{"formula": "Cs₂Te₂S", "sg": "P2₁", "xc": "ML-r²SCAN+rVV10", "conduction-band effective mass [m₀]": 0.64}
{"formula": "V₂Fe₈Co₂Ge₃As", "sg": "I4/mmm", "xc": "ML-r2SCAN", "bulk modulus K [GPa]": 156}